{"formula": "crystalline HfAl–a-Al2O3 interface", "xc": "ML-r2SCAN", "remark": "a learned potential made the glass", "unrelaxed W_sep [J/m^2]": 2.92}
{"formula": "Bi3Ni–a-ZrO2 interface", "xc": "ML-r2SCAN", "remark": "a learned potential made the glass", "unrelaxed W_sep [J/m^2]": 0.14}
{"formula": "crystalline Hf3WC4 on amorphous HfO2", "xc": "ML-r2SCAN", "remark": "a learned potential made the glass", "unrelaxed W_sep [J/m^2]": 2.05}
{"formula": "crystalline Zr3HfN4–a-Al2O3 interface", "xc": "ML-r2SCAN", "remark": "a learned potential made the glass", "unrelaxed W_sep [J/m^2]": 1.28}
{"formula": "Ag3Y–a-HfO2 interface", "xc": "ML-r2SCAN", "remark": "a learned potential made the glass", "unrelaxed W_sep [J/m^2]": 2.30}
{"formula": "V3Y on amorphous SiO2", "xc": "ML-r2SCAN", "remark": "a learned potential made the glass", "unrelaxed W_sep [J/m^2]": 2.70}
{"formula": "Be3W–a-HfO2 interface, with 7 interfacial O atoms per nm²", "xc": "ML-r2SCAN", "remark": "a learned potential made the glass", "unrelaxed W_sep [J/m^2]": 3.30}
{"formula": "Zr3Fe–a-ZrO2 interface, with 7 interfacial O atoms per nm²", "xc": "ML-r2SCAN", "remark": "a learned potential made the glass", "unrelaxed W_sep [J/m^2]": 3.39}
{"formula": "largely disordered IrSc–a-SiO2 interface", "xc": "ML-r2SCAN", "remark": "a learned potential made the glass", "unrelaxed W_sep [J/m^2]": 3.37}
{"formula": "largely disordered AlY–a-HfO2 interface, with 7 interfacial O atoms per nm²", "xc": "ML-r2SCAN", "remark": "a learned potential made the glass", "unrelaxed W_sep [J/m^2]": 3.36}
{"formula": "Mo3Ni–a-HfSiO4 interface", "xc": "ML-r2SCAN", "remark": "a learned potential made the glass", "unrelaxed W_sep [J/m^2]": 1.56}
{"formula": "crystalline Zr3TiC4–a-Al2O3 interface", "xc": "ML-r2SCAN", "remark": "a learned potential made the glass", "unrelaxed W_sep [J/m^2]": 1.91}
{"formula": "crystalline Hf3WC4–a-ZrO2 interface, with 2 interfacial O atoms per nm²", "xc": "ML-r2SCAN", "remark": "a learned potential made the glass", "unrelaxed W_sep [J/m^2]": 4.16}
{"formula": "Hf3Al on amorphous SiO2", "xc": "ML-r2SCAN", "remark": "a learned potential made the glass", "unrelaxed W_sep [J/m^2]": 2.62}
{"formula": "crystalline Pd3Zr–a-ZrO2 interface", "xc": "ML-r2SCAN", "remark": "a learned potential made the glass", "unrelaxed W_sep [J/m^2]": 3.08}
{"formula": "crystalline PtN–a-HfO2 interface, with 7 interfacial O atoms per nm²", "xc": "ML-r2SCAN", "remark": "a learned potential made the glass", "unrelaxed W_sep [J/m^2]": 2.80}
{"formula": "Al3Ca on amorphous SiO2", "xc": "ML-r2SCAN", "remark": "a learned potential made the glass", "unrelaxed W_sep [J/m^2]": 1.60}
{"formula": "BeMn on amorphous HfO2", "xc": "ML-r2SCAN", "remark": "a learned potential made the glass", "unrelaxed W_sep [J/m^2]": 3.03}
{"formula": "In3Fe–a-SiO2 interface", "xc": "ML-r2SCAN", "remark": "a learned potential made the glass", "unrelaxed W_sep [J/m^2]": 0.04}
{"formula": "AlSi3–a-HfSiO4 interface", "xc": "ML-r2SCAN", "remark": "a learned potential made the glass", "unrelaxed W_sep [J/m^2]": 1.55}
{"formula": "crystalline Ru3Hf–a-Al2O3 interface, with 4.5 interfacial O atoms per nm²", "xc": "ML-r2SCAN", "remark": "a learned potential made the glass", "unrelaxed W_sep [J/m^2]": 2.89}
{"formula": "crystalline Ta3Ni on amorphous HfSiO4", "xc": "ML-r2SCAN", "remark": "a learned potential made the glass", "unrelaxed W_sep [J/m^2]": 2.53}
{"formula": "crystalline Ti3HfN4–a-ZrO2 interface", "xc": "ML-r2SCAN", "remark": "a learned potential made the glass", "unrelaxed W_sep [J/m^2]": 2.23}
{"formula": "crystalline Ir3Mn–a-HfSiO4 interface", "xc": "ML-r2SCAN", "remark": "a learned potential made the glass", "unrelaxed W_sep [J/m^2]": 1.03}
{"formula": "Ag3Ca–a-Al2O3 interface", "xc": "ML-r2SCAN", "remark": "a learned potential made the glass", "unrelaxed W_sep [J/m^2]": 1.69}
{"formula": "TcTi–a-Al2O3 interface", "xc": "ML-r2SCAN", "remark": "a learned potential made the glass", "unrelaxed W_sep [J/m^2]": 3.04}
{"formula": "crystalline RuTc on amorphous HfSiO4 with 7 O/nm² between them", "xc": "ML-r2SCAN", "remark": "a learned potential made the glass", "unrelaxed W_sep [J/m^2]": 1.00}
{"formula": "crystalline Cu3Pd–a-HfO2 interface", "xc": "ML-r2SCAN", "remark": "a learned potential made the glass", "unrelaxed W_sep [J/m^2]": 0.96}
{"formula": "Pd3Ni–a-HfSiO4 interface", "xc": "ML-r2SCAN", "remark": "a learned potential made the glass", "unrelaxed W_sep [J/m^2]": 0.84}
{"formula": "Ta3Pb on amorphous SiO2", "xc": "ML-r2SCAN", "remark": "a learned potential made the glass", "unrelaxed W_sep [J/m^2]": 0.38}
{"formula": "Mo3Re–a-ZrO2 interface", "xc": "ML-r2SCAN", "remark": "a learned potential made the glass", "unrelaxed W_sep [J/m^2]": 2.99}
{"formula": "Mo3In–a-ZrO2 interface, with 7 interfacial O atoms per nm²", "xc": "ML-r2SCAN", "remark": "a learned potential made the glass", "unrelaxed W_sep [J/m^2]": 2.41}